Machine-learning estimates for possibly hypothetical materials (not simulated directly).

AgIn5O4Te4 (P-42m, #111) | ML-r2SCAN+rVV10 | width of the largest phonon bandgap: 87 cm-1